melt-quenched amorphous 70.1BaO-29.9Ta2O5 (mol%) was studied in ML-HSE06 (remark: a learned potential made the glass), where its predicted band gap including tail states equals 4.84 eV.